# A fitted model's guesses for known or invented materials (not calculations)

According to ML-r2SCAN+U, LaCuS3 (C2/c) has a Young's modulus of 50 GPa. According to ML-r2SCAN+rVV10, bismuth sulfide bromide (BiSBr) (Pnma, orthorhombic) has a vibrational free energy (298 K) of -50 meV/atom. According to ML-r2SCAN, a V_La^0 center in LaMg2Rh2 (I4/mmm, tetragonal) (under lanthanum-rich conditions) has a unrelaxed formation energy of 4.5 eV. According to ML-r2SCAN, SrAgGe3 (I4mm, tetragonal) has a mean phonon frequency of 119 cm-1. According to ML-r2SCAN, Ni3Au5 (Cmmm, orthorhombic) has a cohesive energy with spin-orbit coupling of 3.9 eV/atom. At the ML-r2SCAN level, LaHf2Zn9 (R-3m, rhombohedral) shows a daylight through a 10 nm film of 27 %. At the ML-r2SCAN+rVV10 level, the Tl2BeF4(001) (Pnma)/CaCrO4(101) (I41/amd) interface shows a shortest distance across of 2.3 Å. At the ML-r2SCAN level, Ho3Al2 (P4, tetragonal) shows a states at Fermi level with spin-orbit coupling of 0.7 per eV per atom. At the ML-r2SCAN level, Ta3Bi (P4/mmm, tetragonal) shows a transverse sound speed of 1.4 km/s. At the ML-r2SCAN level, SrBaSnO4 (P212121, orthorhombic) (300 K) shows a frequency below which heat is carried (50%) of 43 cm-1. At the ML-r2SCAN with spin–orbit coupling level, YSeO (Ima2) shows a valence spin splitting of 0.4 meV. At the ML-r2SCAN+rVV10 shifted to the HSE06 gap level, In12Te5Se10S3 (Cm, monoclinic) shows a direct absorption at 589 nm of 1 per μm.